Neural-network predictions:

TiC(100)/ML SnSe$_{2}$ junction by ML-r²SCAN+rVV10 => unrelaxed work of separation W$_{sep}$ 0.62 J/m²
monolayer PtSe2 on Au(111) by ML-r²SCAN+rVV10 => unrelaxed work of separation W$_{sep}$ 0.80 J/m²